{"compound": "Ga1 Ge2 Ni2", "space_group": "I4/mmm, No. 139", "method": "ML-r2SCAN", "resistivity times mean free path [×10⁻¹⁶ Ω m²]": 11}
{"compound": "Ba2SrLaS4", "space_group": "P2/m", "method": "ML-r²SCAN+rVV10", "resistivity times mean free path [×10⁻¹⁶ Ω m²]": 32}